| Compound | Space group | System | Theory | Defect formation enthalpy ΔHf [eV] |
|---|---|---|---|---|
| YP2 | P6/mmm | neutral P vacancy, P-rich | ML-DFT (r2SCAN) | 0.00 |
| Mo2AlB2 | P4/mbm | neutral Al vacancy, Al-rich | ML-DFT (r2SCAN) | 1.59 |
| Sr2MnWO6 | P-1 | neutral Sr vacancy, Sr-rich | ML-r²SCAN+U | 6.19 |
| magnesium metavanadate | Pbcn | neutral O vacancy, O-rich | ML-r²SCAN+U | 2.96 |
| Na3Cr3TiO8 | R-3m | neutral Cr vacancy, Cr-rich | ML-r²SCAN+U | 7.01 |
| SrGa2O(BO3)2 | R32 | neutral Ga vacancy, Ga-rich | ML-DFT (r2SCAN) | 9.50 |
| Ag2ZnSiTe2Se2 | Fmm2 | neutral Se vacancy, Se-rich | ML-r²SCAN+rVV10 | 2.06 |
| IrFe3 | Pm-3m | neutral Fe vacancy, Fe-rich | ML-DFT (r2SCAN) | 1.68 |
| La3AuN | Ima2 | neutral Au vacancy, Au-rich | ML-DFT (r2SCAN) | 2.38 |
| CaY3InCu7Bi4Au3 | I4mm | neutral Cu vacancy, Cu-rich | ML-DFT (r2SCAN) | -0.02 |
| ordered CdSnAs1.5P0.5 | C2 | neutral As vacancy, As-rich | ML-DFT (r2SCAN) | 1.74 |
| indium monotelluride | Fm-3m | neutral Te vacancy, Te-rich | ML-r²SCAN+rVV10 | 1.39 |
| Sr4HfN5 | I4/m | neutral N vacancy, N-rich | ML-DFT (r2SCAN) | -0.65 |
| MoTe2 | P63/mmc | neutral Te vacancy, Te-rich | ML-r²SCAN+rVV10 | 2.84 |
| FeBi | P4/mmm | neutral Bi vacancy, Bi-rich | ML-DFT (r2SCAN) | 0.72 |
| YInN2 | Fd-3m | neutral Y vacancy, Y-rich | ML-DFT (r2SCAN) | 9.42 |